Output of a DFT surrogate for materials that may not exist (not simulated directly):

[ML-r2SCAN meta-GGA] CaCl6K3Na (No. 38): bulk modulus B0 = 21.0 GPa
[ML-r2SCAN meta-GGA] Ru9Al3B8 (P-62m): rigidity modulus = 142 GPa
[ML-HSE06 hybrid DFT] PrSSeTl (No. 1) (remark: 4f levels left out): predicted Eg = 1.89 eV
[ML-r2SCAN+rVV10 with HSE06 band edges] ML GeS/graphite interface (remark: this method failed a lab check): n-type Schottky barrier height = 1.55 eV
[ML-r2SCAN+D3] As47Te32Mg13Sb8 glass (remark: a learned potential made the glass): formation energy per atom = -0.10 eV/atom
[ML-r2SCAN meta-GGA] La3Y3Cu6Sn (Cmcm): predicted Eg = 0.00 eV
[ML-r2SCAN with HSE06 band edges] ordered In0.5Al0.5N (No. 122), interstitial H, defect formation energy minimized over growth conditions (remark: further charges may be stable): formation energy (EF = Eg/2) = 0.71 eV
[ML-r2SCAN+rVV10] I41/amd Sn(101) on P63/mmc AuSn(0001) (remark: this method failed a lab check): work of separation = 1.64 J m-2
[ML-r2SCAN+rVV10 with HSE06 band edges] Hf(0001) on Sr-ended SrZrO3(101) (orthorhombic perovskite structure): n-type Schottky barrier height = 0.74 eV
[ML-r2SCAN+rVV10 with HSE06 band edges] P63/mmc Ta4AlC3(0001) on P63mc AlN(10-10) (remark: this method failed a lab check): n-type Schottky barrier height = 2.51 eV
[ML-r2SCAN with HSE06's shift] amorphous Co38Pb25Te22La15 oxide (remark: a learned potential made the glass; this method failed a lab check): predicted Tauc-plot optical bandgap = 3.32 eV
[an ML model of a dielectric-dependent hybrid + spin-orbit coupling] junction between Y0.5La0.5InO3 and PbTi0.5Hf0.5O3, strained to SrZr0.5Sn0.5O3 (001) (remark: this method failed a lab check): conduction-band edge of PbHf0.5Ti0.5O3 above that of La0.5Y0.5InO3 = -0.76 eV
[ML-r2SCAN meta-GGA] Ac2FLa6NO10 (No. 10): static k value = 27.7
[ML-r2SCAN+rVV10] Ag2BaGeSTe3 (No. 8): ΔEf = -0.66 eV/atom
[ML-r2SCAN+rVV10] bilayer TiNbTe4 (remark: this method failed a lab check): work of separation = 0.371 J m-2
[ML-r2SCAN+rVV10 with HSE06 band edges] MgAl2O4 (111) grown on AcOCl (001): valence-band edge of MgAl2O4 above that of AcOCl = 0.87 eV